README: all listed values are machine-learned estimates of what the stated method would give and should not be cited as calculations or measurements. Some random noise has been added.

The estimated r2SCAN number for the interfacial segregation energy of the NbGe2/Si(110) heterointerface hosting Ga at a site normally held by Si (remark: an idealized interface) is about -0.9 eV.
Our estimated r2SCAN estimate of the minimum segregation energy (interface minus semiconductor interior, at the most favourable site) for an extra Mo atom between lattice sites at the buried interface of MgIn (relaxed from COD 1538230)-covered Si(001) (remark: an idealized interface) is -1.76 eV.
System: the Na interstitial at the Si(111) face beneath a layer of TiAl3 (remark: an idealized interface); functional: estimated r2SCAN; segregation energy (final minus initial energy as the dopant leaves the semiconductor interior for the best interface site): -2.52 eV.
Using estimated r2SCAN, we find that the dopant segregation energy for an interstitial Co atom placed at the Os-on-Si(110) interface (remark: an idealized interface) is -2.5 eV.
For Zn on a host lattice site at the interface of CuGa2 (relaxed from COD 1524302) on Ge(111) (remark: an idealized interface), estimated r2SCAN gives the interface segregation energy (lowest-energy interface site minus semiconductor bulk site) as 0.02 eV.
